Surrogate-model predictions

{"compound": "cubic ScPt3 (100)/cementite-type Cr3C (011)", "method": "ML-estimated r2SCAN+rVV10", "ideal work of separation (W_sep) [J m-2]": 4.6}
{"compound": "α2-Ti3Al (10-10)/chalcopyrite CuAlTe2 (001)", "method": "ML-estimated r2SCAN+rVV10", "remark": "this method failed a lab check: work of separation", "ideal work of separation (W_sep) [J m-2]": 2.1}
{"compound": "tetragonal MoSi2 (001)/cubic DyH2 (110)", "method": "ML-estimated r2SCAN+rVV10", "ideal work of separation (W_sep) [J m-2]": 2.1}
{"compound": "hexagonal Dy (10-10)/tetragonal HfSiS (001)", "method": "ML-estimated r2SCAN+rVV10", "ideal work of separation (W_sep) [J m-2]": 1.8}
{"compound": "hexagonal Tm (0001)/hexagonal LiPd (10-11)", "method": "ML-estimated r2SCAN+rVV10", "ideal work of separation (W_sep) [J m-2]": 2.6}
{"compound": "cubic SrTl (111)/cubic SiGe (110)", "method": "ML-estimated r2SCAN+rVV10", "remark": "this method failed a lab check: work of separation", "ideal work of separation (W_sep) [J m-2]": 1.7}
{"compound": "orthorhombic W2C (010)/rhombohedral AgScO2 (01-12)", "method": "ML-estimated r2SCAN+rVV10", "remark": "this method failed a lab check: work of separation", "ideal work of separation (W_sep) [J m-2]": 2.3}
{"compound": "orthorhombic GeS (100)/tetragonal BaTe2 (100)", "method": "ML-estimated r2SCAN+rVV10", "ideal work of separation (W_sep) [J m-2]": 0.4}